A machine-learned model estimated all of the following values to approximate the stated functional; they are not calculations or measurements. Some random noise has been added.

[ML-HSE06 hybrid DFT] The pairing energy for neutral defects (energy cost of separating the pair) for the Br_{O}–Ru_{i} center in ferroelectric orthorhombic hafnium oxide is -0.6 eV.
For the Na_i defect at the V3Ir (relaxed from COD 1523683)/germanium(100) interface (remark: an idealized interface), ML-r2SCAN meta-GGA gives the segregation energy (energy change on moving the dopant from inside the semiconductor to its most stable interface site) as -1.54 eV.
The value we adopt for the ML-HSE06 hybrid DFT binding energy Eb (neutral defects, positive = bound) of Mg on Si's site next to interstitial Fe in diamond cubic Si (Fd-3m) is 2.22 eV.
The value we adopt for the ML-HSE06 hybrid DFT binding energy of the complex (neutral defects, isolated defects minus complex) of a Bi-on-Ga substitution adjacent to Nb at an interstitial site (Bi_Ga–Nbᵢ) in zinc-blende GaSb is about 0.3 eV.
Estimated relaxed separation work for a film of copper(001) on V-terminated vanadium aluminum carbide (0001) with carbon at 5.0 atoms per nm² at the interface (remark: not checked against measurements) (ML-r2SCAN meta-GGA): about 4.0 J/m^2.
The trapping energy (energy released when the neutral cluster binds one more neutral interstitial) obtained with ML-HSE06 hybrid DFT for the hydrogen interstitial attached to a single N4V defect in diamond-cubic Ge is about 2.50 eV.
Evaluating the work of separation (relaxed separated slabs minus the joined interface, per unit area, with the impurity on its preferred side) for lanthanum(111) on B-terminated zirconium diboride (0001) with fluorine at a coverage of 0.57 ML trapped beneath the film (remark: this method has passed no lab check, and failed one on pairs that react) with ML-r²SCAN+rVV10 gives 4.4 J/m^2.
